## Gd2Al3Si4 (gadolinium aluminum silicide) (Cmce)
ML-r²SCAN results
real part ε1 of the complex permittivity for 633 nm light: 1.6

## Au2Zn3Si2 (P63/mmc)
ML-r²SCAN results
real part ε1 of the complex permittivity for 633 nm light: -1.2

## Ta-Fe-Rh compound Ta2Fe3Rh3 (Pmmm)
ML-r²SCAN results
real part ε1 of the complex permittivity for 633 nm light: 13.5

## Si2Zr3PdPt2Al (Amm2)
ML-r²SCAN results
real part ε1 of the complex permittivity for 633 nm light: 6.5